amorphous Y54Sb30La16 oxide was studied in ML-r2SCAN (remark: a learned potential made the glass), where its formation energy per atom equals -3.06 eV per atom.